Predictions of a model fitted to DFT for materials that may not exist (not calculations):

[ML-r²SCAN] Ag8V9Ti3O32 (P2_1): modulus of rigidity = 21.6 GPa
[ML-r²SCAN] Tc7In4K7P6O49 (Cmcm): modulus of rigidity = 22.2 GPa
[ML-r²SCAN] AgReYKF10 (Cmmm): modulus of rigidity = 13.9 GPa
[ML-r2SCAN+rVV10] CsCdN3O6 (R3): modulus of rigidity = 15.3 GPa
[ML-r²SCAN] OsPdY2B8 (Pmc2_1): modulus of rigidity = 163 GPa
[ML-r²SCAN] CuNiSe3 (C2/m): modulus of rigidity = 22.0 GPa
[ML-r²SCAN] Ni4InZn3 (P4/mmm): modulus of rigidity = 54 GPa
[ML-r2SCAN+rVV10] MnZrP2 (Cmcm): modulus of rigidity = 79 GPa
[ML-r2SCAN+rVV10] CsGa6Sb7 (P21): modulus of rigidity = 26.7 GPa
[ML-r²SCAN] W2Sb2H3 (Pbam): modulus of rigidity = 39.8 GPa
[ML-PBEsol] AuAgCs2H6 (Imm2): modulus of rigidity = 5.9 GPa
[ML-r²SCAN] Mg3Hf2In3 (P4/mmm): modulus of rigidity = 45.5 GPa
[ML-r2SCAN+rVV10] Nb2WO8 (Cm): modulus of rigidity = 59 GPa
[ML-LDA] Nb5Se8 (C2/m): modulus of rigidity = 44.9 GPa
[ML-r²SCAN] AuNi2Cu4CaK (P6_3/mmc): modulus of rigidity = 31.2 GPa
[ML-r²SCAN] ScHf2 (I4/mmm): modulus of rigidity = 47.9 GPa
[ML-r²SCAN] TiGeO4 (I4_1/amd): modulus of rigidity = 85 GPa
[ML-r²SCAN] W2LiO6 (R3m): modulus of rigidity = 95 GPa
[ML-r²SCAN] Mn2P (P4/nmm): modulus of rigidity = 64 GPa
[ML-r²SCAN] Zn2SiS2 (Imm2): modulus of rigidity = 39.8 GPa
[ML-r2SCAN+rVV10] CaCuBi2 (P4/nmm): modulus of rigidity = 20.3 GPa
[ML-r²SCAN] Pb13Os4Nd3 (Pm-3n): modulus of rigidity = 29.7 GPa
[ML-r²SCAN] Ir3MoIn4 (P-62m): modulus of rigidity = 60 GPa
[ML-r²SCAN] Mg4InGa7S16 (P1): modulus of rigidity = 23.4 GPa